According to ML-r²SCAN, tetragonal SnMg2Sc (No. 139) has a formation enthalpy of -0.35 eV atom⁻¹. At the ML-r²SCAN level, ZrNiSi2 (Cmcm) shows a formation enthalpy of -0.75 eV atom⁻¹. According to ML-r2SCAN+U, Ti7V17O56 (P-1) has a formation enthalpy of -2.58 eV atom⁻¹. According to ML-r2SCANh, cubic silver orthoarsenate (Ag3AsO4) (No. 218) has a formation enthalpy of -0.75 eV atom⁻¹. According to ML-r²SCAN, cubic Ir8Si5 (No. 221) has a formation enthalpy of -0.56 eV atom⁻¹. At the ML-r2SCAN+rVV10 level, cubic OsNbAs (No. 216) shows a formation enthalpy of -0.43 eV atom⁻¹. According to ML-r²SCAN, tetragonal Ta5TiC4 (No. 123) has a formation enthalpy of -0.66 eV atom⁻¹. According to ML-r2SCAN+rVV10, trigonal Ga2Tl2Ti5Sc2C4 (No. 164) has a formation enthalpy of -0.77 eV atom⁻¹. At the ML-r²SCAN level, orthorhombic Ga2MgSi (No. 63) shows a formation enthalpy of 0.03 eV atom⁻¹. According to ML-r²SCAN, monoclinic Nb2ZnCaLiN5 (No. 9) has a formation enthalpy of -1.01 eV atom⁻¹. According to ML-r²SCAN, triclinic Cr5U6Se16 (No. 2) has a formation enthalpy of -1.30 eV atom⁻¹. At the ML-r2SCAN+rVV10 level, rhombohedral V2Sr3S8 (No. 166) shows a formation enthalpy of -1.65 eV atom⁻¹.